Machine-learning estimates, not calculations

When hexagonal V<sub>2</sub>AlC(0001) on hexagonal Nb<sub>5</sub>N<sub>6</sub>(10-10) is calculated with ML-r2SCAN+rVV10, the work of separation per unit area is 4.3 J/m2. When cubic RbCl(100) on tetragonal BaTiO<sub>3</sub>(100) is calculated with ML-r2SCAN+rVV10, the work of separation per unit area is 0.4 J/m2.